ZrSn2O6 (C2/m)
functional: ML-DFT-r2SCAN
clamped-ion permittivity ε∞ computed with the r2SCAN functional: 4.1

Na2CuH3 (Cmce)
functional: ML-DFT-r2SCAN
high-frequency dielectric constant: 3.9

Be4Zr3TiO12 (P4/mmm)
functional: ML-DFT-r2SCAN
clamped-ion permittivity ε∞ computed with the r2SCAN functional: 4.5

Ba3PtAl10O20 (C2/m)
functional: ML-DFT-r2SCAN
high-frequency dielectric constant: 3.2

Cd2SiTe4 (I-42m)
functional: ML-DFT-r2SCAN
clamped-ion permittivity ε∞ computed with the r2SCAN functional: 7.6

In3PTeS2 (P-1)
functional: ML-DFT-r2SCAN
clamped-ion permittivity ε∞ computed with the r2SCAN functional: 7.4

Ac4Y3BiSe12 (P1)
functional: ML-DFT-HSE06
high-frequency dielectric constant: 7.3

BaB2O4 (Pbcn)
functional: ML-r²SCAN and HSE06
high-frequency dielectric constant: 2.6